MoRe2B6 (P4/mmm)
functional: ML-DFT-r2SCAN
remark: without LO-TO splitting
highest zone-center phonon: 830 cm⁻¹

Tl2AlF5 (Cmcm)
functional: ML-DFT-r2SCAN
remark: without LO-TO splitting
highest zone-center phonon: 628 cm⁻¹

MnSrZr2O6 (P-1)
functional: ML-r²SCANh
remark: without LO-TO splitting
highest zone-center phonon: 723 cm⁻¹

Ba4AlVO8 (Pc)
functional: ML-DFT-r2SCAN
remark: without LO-TO splitting
highest zone-center phonon: 868 cm⁻¹